Estimated by a model fitted to DFT

We ran surrogate r2SCAN+rVV10 on PrB₆ (111) [Pm3̄m] with a PdGa (111) [P2₁3] overlayer and found that its work of separation per unit area is 2.06 J m-2.
When LiYF₄ (101) covered by Cu (111) is calculated with surrogate r2SCAN+rVV10 (remark: this method failed a lab check: a work of adhesion's change between two substrates), the interface separation energy is 0.43 J m-2.
We ran surrogate r2SCAN+rVV10 on TaNi₂ (112) [I4/mmm] with a NbP (103) [I4₁md] overlayer and found that its work of separation per unit area is 3.94 J m-2.
We ran surrogate r2SCAN+rVV10 on CoGe (110) [C2/m] with a Ni (100) [Fm3̄m] overlayer and found that its work of separation per unit area is 3.75 J m-2.
When TiO₂ (100) [P4₂/mnm] with a RuO₂ (100) [P4₂/mnm] overlayer is calculated with surrogate r2SCAN+rVV10 (remark: this method failed a lab check: work of separation), the work of separation per unit area is 2.74 J m-2.
We ran surrogate r2SCAN+rVV10 on La(001) on B-ended ScB2(11−21) (aluminium diboride structure) (remark: this method has passed no lab check, and failed one on pairs that react) and found that its interface separation energy is 3.37 J m-2.
We ran surrogate r2SCAN+rVV10 on ZnAs (010) [Pbca] with an Y₂C (101̄4) [R3̄m] overlayer (remark: this method failed a lab check: work of separation) and found that its work of separation per unit area is 1.98 J m-2.
We ran surrogate r2SCAN+rVV10 on BaTiO₃ (100) [P4mm] with a Cu₃TaTe₄ (100) [P4̄3m] overlayer and found that its work of separation per unit area is 0.8 J m-2.
When Cu(001) on HfGeO4(001) (scheelite structure) is calculated with surrogate r2SCAN+rVV10 (remark: this method failed a lab check: a work of adhesion's change between two substrates), the interface separation energy is 1.05 J m-2.
When TaP (103) [I4₁md] with a PdCoO₂ (0001) [R3̄m] overlayer is calculated with surrogate r2SCAN+rVV10, the work of separation per unit area is 4.44 J m-2.
We ran surrogate r2SCAN+rVV10 on GdTaO₄ (001) [P2/c] with a CdF₂ (110) [Fm3̄m] overlayer and found that its work of separation per unit area is 1.49 J m-2.
We ran surrogate r2SCAN+rVV10 on InP (110) [F4̄3m] with a Nb₄AlC₃ (0001) [P6₃/mmc] overlayer (remark: this method failed a lab check: work of separation) and found that its work of separation per unit area is 2.8 J m-2.
When RbBr (110) [Fm3̄m] with a ThIr₅ (112̄1) [P6/mmm] overlayer is calculated with surrogate r2SCAN+rVV10 (remark: this method failed a lab check: work of separation), the work of separation per unit area is 0.71 J m-2.
We ran surrogate r2SCAN+rVV10 on CuBr (110) [F4̄3m] with a Pt (100) [Fm3̄m] overlayer (remark: this method failed a lab check: work of separation) and found that its work of separation per unit area is 1.39 J m-2.
We ran surrogate r2SCAN+rVV10 on Hf₂S (0001) [P6₃/mmc] with a Ru₂B₃ (101̄0) [P6₃/mmc] overlayer and found that its work of separation per unit area is 5.45 J m-2.
When Gd₃NbO₇ (100) [Cmcm] with a Gd₂Sn₂O₇ (110) [Fd3̄m] overlayer is calculated with surrogate r2SCAN+rVV10, the work of separation per unit area is 1.88 J m-2.